Machine-learning estimates, not calculations

Within estimated r2SCAN+rVV10, P63/mmc MoSe2(0001) on Fd-3m ZnAl2O4(100) is found to have a work of separation of 0.4 J m⁻².
Within estimated r2SCAN+rVV10, a Ca(001)/B-terminated aluminium diboride-type ScB$_{2}$(11−21) stack (remark: this method has passed no lab check, and failed one on pairs that react) is found to have a work of separation of 2.56 J m⁻².